* rhombohedral YMg₂Ni₃Pd₆ (space group R3̄m, #166): ML-r2SCAN meta-GGA reflectance (650 nm) 62.9 %